Estimated by a model fitted to DFT

Within ML-predicted HSE06, Au substituting for Si with one Ag atom in place of a host Si atom as its nearest neighbour in Si-I is found to have a binding energy of the neutral pair of 1.72 eV.
The first-neighbour pair formed by Cu at an interstitial site and Mn on the Ga sublattice in wurtzite GaN was studied in ML-HSE06, where its binding energy (positive if they attract) (Mn_Ga(-1) + Cu_i(+1) → Mn_Ga–Cu_i(0)) equals 1.06 eV.
The Ca_Zr-Hf_Zr pair in monoclinic ZrO2 [P21/c] was studied in surrogate HSE06, where its binding energy with the Fermi level at the conduction band's bottom equals 0.02 eV.
The Mn_Hf-Be_i complex in monoclinic HfO2 was studied in surrogate HSE06, where its binding energy in the neutral charge state equals 5.88 eV.
Within ML-HSE06, Ge at a site normally held by C directly beside Ge at a site normally held by Si in 4H-SiC is found to have a reaction energy gain for Ge_C(0) + Ge_Si(0) → Ge_C–Ge_Si(0) of -0.1 eV.
Within ML-estimated HSE06, Te on O's site next to a vacancy of O in beta-Ga2O3 [C2/m] is found to have a defect-pair binding energy for Te_O(+4) + v_O(+2) → Te_O–v_O(+6) of -1.37 eV.